barium gold arsenide (Ba$_2$AuAs) (space group R3m)
functional: ML-r2SCAN+rVV10 shifted to the HSE06 gap
real part of the refractive index for E ∥ c at 589 nm: 3.77

Ge$_2$O$_7$Se (space group Pmn2$_1$)
functional: ML-r2SCAN+rVV10 shifted to the HSE06 gap
real part of the refractive index for E ∥ c at 589 nm: 1.70